Machine-learning estimates, not calculations

The nearest-neighbour pair of one Sc atom in place of a host Ga atom and Ti at a site normally held by Ga in β-Ga2O3 was studied in ML-HSE06, where its binding energy (positive if they attract) (Sc_Ga(0) + Ti_Ga(+1) → Sc_Ga–Ti_Ga(+1)) equals 0.11 eV. The Ga_N-W_Ga complex in wurtzite GaN was studied in estimated HSE06, where its association energy for Ga_N(+2) + W_Ga(+3) → Ga_N–W_Ga(+5) equals -1.36 eV. Within ML-estimated HSE06, the nearest-neighbour configuration of an interstitial Cu atom and Cl at a site normally held by C in 4H-SiC is found to have a defect-pair binding energy for Cl_C(+1) + Cu_i(+1) → Cl_C–Cu_i(+2) of 1.14 eV. Within estimated HSE06, the P_O-Sc_Hf pair in monoclinic HfO2 (P21/c) is found to have a reaction energy gain for P_O(+1) + Sc_Hf(-1) → P_O–Sc_Hf(0) of 0.59 eV. Within surrogate HSE06, the C_N-Na_Al pair in wurtzite AlN is found to have a binding energy of the pair in charge state +4 of 5.22 eV. Within ML-estimated HSE06, the Mg_Zr-Cl_i complex in monoclinic ZrO2 is found to have an energy lowering upon pairing, Mg_Zr(0) + Cl_i(+1) → Mg_Zr–Cl_i(+1) of 1.28 eV.